Learned estimates of DFT results:

With ML-PBEsol, we obtain for Ba3Mn3P3N in P6/m a room-temperature resistivity of 162 micro-ohm cm.

With ML-r2SCAN, we obtain for YGa8Cu2Ge in R3m a room-temperature resistivity of 25.8 micro-ohm cm.

Calculations on ScSb4N5 in I4/m with ML-PBEsol yield a room-temperature resistivity of 40.1 micro-ohm cm.

Calculations on TbTmSc2AlIn in Pmmm with ML-r2SCAN yield a room-temperature resistivity of 59 micro-ohm cm.

Calculations on Tb3IrB7 in Cmcm with ML-r2SCAN yield a room-temperature resistivity of 87 micro-ohm cm.

With ML-r2SCAN, we obtain for LaRh2P2 in I4/mmm a room-temperature resistivity of 53 micro-ohm cm.

Calculations on Mg2ZnAl3 in P6_3/mmc with ML-r2SCAN yield a room-temperature resistivity of 10.6 micro-ohm cm.

Calculations on ScGa2 in Fd-3m with ML-PBEsol yield a room-temperature resistivity of 25.5 micro-ohm cm.

With ML-PBEsol + SOC, we obtain for Sr2Ti2OsPb6 in P21/c a room-temperature resistivity of 110 micro-ohm cm.

With ML-PBEsol, we obtain for Co3Ga2Ge in Cmmm a room-temperature resistivity of 11.4 micro-ohm cm.

Calculations on Ca4LaYSi12 in Pnma with ML-r2SCAN yield a room-temperature resistivity of 65 micro-ohm cm.

With ML-r2SCAN, we obtain for Y2WB6 in R-3m a room-temperature resistivity of 20.5 micro-ohm cm.

With ML-r2SCAN, we obtain for VAlB in Cmcm a room-temperature resistivity of 19.0 micro-ohm cm.

Calculations on RuLaMn4 in P4/mmm with ML-r2SCAN yield a room-temperature resistivity of 73 micro-ohm cm.

Calculations on Tc10Ir3Os2N5 in Pbcn with ML-r2SCAN yield a room-temperature resistivity of 27.8 micro-ohm cm.

Calculations on PuFeCoSi2 in I-4m2 with ML-r2SCAN yield a room-temperature resistivity of 25.4 micro-ohm cm.